Inset: La3Sc5Ga12; ML-estimated specific resistance = 106 μΩ cm.